Surrogate-model predictions

According to ML-HSE06, the La_Sc-Y_Sc pair in bixbyite Sc2O3 has a binding energy (positive if they attract) (La_Sc(+1) + Y_Sc(0) → La_Sc–Y_Sc(+1)) of 0.1 eV. At the estimated HSE06 level, a complex of Zr replacing a Ga atom and an extra, interstitial K atom in β-Ga2O3 in C2/m shows a Fermi-level-dependent binding energy at the conduction band's bottom of -0.35 eV. According to surrogate HSE06, Sc at a site normally held by Si paired with substitutional Be on the Si site at nearest-neighbour distance in β-Si3N4 (remark: shallow levels aren't counted) has a distance of the +1/0 level below the conduction band of 5.51 eV. At the ML-predicted HSE06 level, a complex of aluminum replacing a germanium atom and arsenic in place of one oxygen atom in rutile GeO2 (remark: shallow levels aren't counted) shows a ε(+2/0) − E_V of 1.77 eV. At the ML-predicted HSE06 level, the nearest-neighbour configuration of Sr occupying one Zr site and Ta on the Zr sublattice in monoclinic ZrO2 shows a pair binding energy at total charge -1 of 0.51 eV. According to ML-estimated HSE06, a Zr_Al substitution next to a Cl_i interstitial in w-AlN (remark: shallow levels aren't counted) has a E(+2/+1) − E_VBM of 2.36 eV. At the surrogate HSE06 level, a nearest-neighbor pair of Si replacing an In atom and Be in place of one In atom in bixbyite In2O3 shows a neutral-state association energy of 2.1 eV. According to ML-predicted HSE06, an extra, interstitial carbon atom next to a copper interstitial in silicon has a binding energy of the complex formed via C_i(0) + Cu_i(+1) → C_i–Cu_i(+1) of 0.81 eV. According to surrogate HSE06, lithium on the zinc site next to tantalum at a zinc site in zinc-blende ZnTe has a fixed-charge binding energy (q = -1) of 0.08 eV. At the ML-predicted HSE06 level, the first-neighbour pair formed by an extra F atom between lattice sites and substitutional Y on the Al site in alpha-Al2O3 shows a binding energy (positive if they attract) (Y_Al(+1) + F_i(+1) → Y_Al–F_i(+2)) of 0.35 eV. According to ML-estimated r2SCAN, the S_O–V_O complex [0] in BeO in P63mc (wurtzite) has an energy barrier for diffusion (excluding formation) of 5.08 eV. According to ML-estimated HSE06, a complex of a B_Si substitution and iron in place of one silicon atom in alpha-quartz SiO2 in P3221 has a complex binding energy with E_F at mid-gap of -0.82 eV. At the ML-predicted HSE level, a defect pair of a substitutional gold impurity at the carbon site and a substitutional vanadium impurity at the silicon site in 4H-SiC in #186 shows a binding energy ((Au_C–vanadium_Si)^{0} formed from Au_C^{0} + vanadium_Si^{0}, energy cost of separating the pair) of 1.82 eV. According to estimated HSE06, a nearest-neighbor pair of a Co interstitial and Cu in place of one La atom in A-La2O3 has a binding energy for Cu_La(-2) + Co_i(0) → Cu_La–Co_i(-2) of 1.05 eV. At the surrogate HSE06 level, Se on N's site next to interstitial Li in hexagonal GaN shows a binding energy evaluated at the conduction band's bottom of -0.35 eV. At the estimated HSE06 level, a nearest-neighbor pair of an extra, interstitial Hf atom and Al substituting for Hf in HfZrO4 in Pc (an ordered alloy) shows a complex binding energy for total charge 0 of 1.08 eV. According to estimated HSE06, a complex of the N-on-O substitution and the Ta-on-Cu substitution at nearest-neighbour separation in cuprite Cu2O has a fixed-charge binding energy for N_O(-1) + Ta_Cu(+1) → N_O–Ta_Cu(0) of 1.01 eV. At the surrogate HSE06 level, mobile interstitial In in charge state +3 in rhombohedral LaAlO3 shows a hopping barrier for long-range diffusion of 1.46 eV. At the estimated HSE06 hybrid DFT level, a pair made of a chlorine-for-arsenic substitution and interstitial vanadium in zinc-blende gallium arsenide in F-43m, no. 216 (remark: shallow levels aren't counted) shows a transition level above valence band (+2/+1) of 0.56 eV. According to ML-HSE06, one Se atom in place of a host O atom as a nearest neighbour of the N_O substitutional defect in crystalline InGaZnO4, with Ga and Zn ordered in rows (remark: shallow levels aren't counted) has a E(+2/+1) − E_VBM of 1.07 eV. At the ML-estimated HSE06 level, Cl in place of one O atom paired with Cu in place of one Si atom in zircon (ZrSiO4) shows a fixed-charge binding energy (q = -2) of 2.4 eV. At the ML-estimated HSE06 level, the B-on-Sn substitution in the first coordination shell of the P-on-Sn substitution in rutile SnO2 in P42/mnm shows a binding energy (positive if they attract) (B_Sn(0) + P_Sn(+1) → B_Sn–P_Sn(+1)) of 0.76 eV. According to ML-HSE06, Nb on Hf's site next to Ti on Hf's site in m-HfO2 has a reaction energy gain for Nb_Hf(+1) + Ti_Hf(-1) → Nb_Hf–Ti_Hf(0) of 0.34 eV. According to ML-estimated r2SCAN, Ni on interstitial sites in the +2 charge state in ZnS (zinc-blende) has a migration barrier of 0.73 eV.